Estimates from a network trained on simulations for possibly hypothetical materials:

| compound | method | remark | electron Schottky barrier [eV] |
|---|---|---|---|
| CrP2 on an AlGaN2 (0001) substrate | ML-r2SCAN with HSE06 band edges | this method failed a lab check | 1.5 |